# Surrogate-model predictions for real and hypothetical materials

BiNpO<sub>4</sub> (space group C2/c), Ga<sub>Bi</sub> | ML-HSE06 hybrid DFT (remark: further charges may be stable) | (0/1−) acceptor level above the valence band 2.1 eV
Al0.5625Ga0.4375As0.8125P0.1875/GaAs0.625P0.375 on GaAs0.61P0.39(001) | ML-HSE06 + spin-orbit coupling (remark: this method failed a lab check) | valence band offset (Al<sub>0.5625</sub>Ga<sub>0.4375</sub>As<sub>0.8125</sub>P<sub>0.1875</sub> relative to GaAs<sub>0.625</sub>P<sub>0.375</sub>) -0.2 eV
amorphous As oxynitride with 10% N | ML-r2SCAN meta-GGA (remark: a learned potential made the glass) | predicted band gap including tail states 2.8 eV
Rb<sub>2</sub>HgO<sub>2</sub>(001) (I4/mmm)/C(110) (Fd-3m) heterostructure | ML-r²SCAN+rVV10 with HSE06 band edges | valence band offset (Rb<sub>2</sub>HgO<sub>2</sub> relative to C) 1.3 eV
PbTiO<sub>3</sub>/SrZr<sub>0.75</sub>Ti<sub>0.25</sub>O<sub>3</sub> heterojunction on a (001) LaAlO<sub>3</sub> substrate | an ML model of a dielectric-dependent hybrid + spin-orbit coupling (remark: this method failed a lab check) | conduction band offset (SrZr<sub>0.75</sub>Ti<sub>0.25</sub>O<sub>3</sub> relative to PbTiO<sub>3</sub>) 1.0 eV
Sr3TbRhO6 (space group R-3c), O migration by the vacancy mechanism, charge: -2, path: the easiest | ML-HSE06 on a learned potential's paths | migration energy 0.9 eV
Nb5Si3 on BP(001) | ML-r²SCAN with HSE06 band edges (remark: this method failed a lab check) | electron barrier height 1.1 eV
Mg2ZnO3 (space group Immm) | ML-r²SCAN+rVV10 | conduction-band effective mass 0.3 m_0